Machine-learning estimates, not calculations

bixbyite In2O3, defect pair of In-site P and an In vacancy defect by surrogate hybrid DFT (HSE06) → pair binding energy for (P(In)–Vac(In))^{•••} formed from P(In)^{••} + Vac(In)^{•} (energy cost of separating the pair) 0.88 eV
diamond cubic Si (Fd-3m), interstitial Be next to interstitial Mn by estimated hybrid DFT (HSE06) (remark: shallow levels aren't counted) → transition level ε(2+/+) measured down from the CBM 1.01 eV
h-BN, defect pair of B-site Y and a N vacancy defect by estimated hybrid DFT (HSE06) (remark: shallow levels aren't counted) → transition level ε(0/-) measured from the VBM 4.09 eV
MgO, defect pair of Mg-site Ca and Mg-site Ga by ML-predicted hybrid DFT (HSE06) → pair binding energy for (Ca(Mg)–Ga(Mg))^{•} formed from Ca(Mg)^{×} + Ga(Mg)^{•} (energy cost of separating the pair) 0.03 eV
GaAs, defect pair of an As-on-Ga antisite defect and Ga-site Fe by ML-hybrid DFT (HSE06) → pair binding energy for p-type limit, E_F = E_v (energy cost of separating the pair) 0.11 eV
α-quartz SiO2 (P3221), defect pair of Si-site P and O-site S by ML-estimated hybrid DFT (HSE06) → pair binding energy for (P(Si)–S(O))^{•} formed from P(Si)^{•} + S(O)^{×} (energy cost of separating the pair) 0.24 eV
ZnSe, defect pair of Se-site F and a Zn vacancy defect by ML-predicted hybrid DFT (HSE06) (remark: shallow levels aren't counted) → transition level ε(+/0) measured from the VBM 0.33 eV
orthorhombic YF3, W interstitial migration, q = +6 by ML-predicted hybrid DFT (HSE06) → migration barrier 2.63 eV
monoclinic ordered Hf0.5Zr0.5O2 (Pc), defect pair of Hf-site Re and Hf-site Ti, an ordered alloy by ML-estimated hybrid DFT (HSE06) (remark: shallow levels aren't counted) → transition level ε(+/0) measured from the VBM 3.57 eV
tetragonal HfSiO4 (I41/amd), defect pair of Si-site Cd and a H interstitial by ML-estimated hybrid DFT (HSE06) → pair binding energy for E_F = E_v + E_g/2 (energy cost of separating the pair) 1.5 eV
β-Ga2O3 (C2/m), S on O's site next to interstitial K by surrogate hybrid DFT (HSE06) (remark: shallow levels aren't counted) → transition level ε(5+/3+) measured from the VBM 0.87 eV
4H-SiC (P63mc), Sc on C's site next to a vacancy of Si by ML-estimated hybrid DFT (HSE06) (remark: shallow levels aren't counted) → transition level ε(0/-) measured from the VBM 1.61 eV
garnet Y3Al5O12, In interstitial migration, q = +3 by estimated DFT (r2SCAN) → migration barrier 1.08 eV
anatase TiO2, defect pair of Ti-site Be and Ti-site Mg by ML-hybrid DFT (HSE06) → pair binding energy for (Be(Ti)–Mg(Ti))′′ formed from Be(Ti)^{×} + Mg(Ti)′′ (energy cost of separating the pair) 0.61 eV
cubic Sc2O3, defect pair of O-site F and Sc-site Mn by ML-hybrid DFT (HSE06) (remark: shallow levels aren't counted) → transition level ε(+/0) measured from the VBM 2.56 eV
wurtzite GaN (P63mc), Cl on N's site next to Li on Ga's site by surrogate hybrid DFT (HSE06) → pair binding energy for (Cl(N)–Li(Ga))^{×} formed from Cl(N)^{••} + Li(Ga)′′ (energy cost of separating the pair) 2.93 eV
rutile SnO2, In interstitial migration, q = +1 by estimated DFT (r2SCAN) → migration barrier 0.78 eV
monoclinic InGaZnO4 (P2/m), defect pair of In-site Mn and Ga-site Si, an ordered alloy by ML-hybrid DFT (HSE06) → pair binding energy for neutral pair from neutral constituents (energy cost of separating the pair) 0.05 eV
fluorite-type CaF2, Pd interstitial migration, q = +2 by estimated hybrid DFT (HSE06) → migration barrier 2.16 eV
tetragonal ZrSiO4 (I41/amd), defect pair of O-site Cl and a C interstitial by ML-estimated hybrid DFT (HSE06) → pair binding energy for (Cl(O)–C(i))^{•••} formed from Cl(O)^{•} + C(i)^{••} (energy cost of separating the pair) -0.52 eV
GaP, defect pair of P-site O and a vanadium interstitial by estimated hybrid DFT (HSE06) → pair binding energy for n-type limit, E_F = E_c (energy cost of separating the pair) 1.11 eV
cubic diamond (C), defect pair of an In substitutional and a C interstitial by ML-hybrid DFT (HSE06) → pair binding energy for (In(C)–C(i))^{×} formed from In(C)^{×} + C(i)^{×} (energy cost of separating the pair) 3.33 eV
zinc-blende ZnS, Vac(Zn)-mediated Mo(Zn) diffusion, q = +2 by ML-estimated hybrid DFT (HSE06) → migration barrier 1.94 eV
monoclinic HfO2, defect pair of O-site F and O-site Te by ML-estimated hybrid DFT (HSE06) (remark: shallow levels aren't counted) → transition level ε(-/3-) measured from the VBM 5.69 eV